- Hg-doped Rh at 850 K: ML-DFT (r2SCAN) Gibbs energy of GB segregation -0.7 eV
- Sn in Mo at 800 K: ML-DFT (r2SCAN) Gibbs energy of GB segregation -0.9 eV
- N-doped Rh at 600 K: ML-DFT (r2SCAN) Gibbs energy of GB segregation -0.9 eV
- Se-doped Al at 500 K: ML-DFT (r2SCAN) Gibbs energy of GB segregation -0.9 eV